## Ti3Cr4As (P4/mmm, tetragonal)
ML-DFT-r2SCAN results
shear modulus: 65 GPa

## Ag3As2Si (Amm2, orthorhombic)
ML-DFT-r2SCAN results
shear modulus: 21 GPa

## Y3V2Si3 (P63/mcm, hexagonal)
ML-DFT-r2SCAN results
shear modulus: 71 GPa

## VRh2Ge (Fm-3m, cubic)
ML-DFT-r2SCAN results
shear modulus: 55 GPa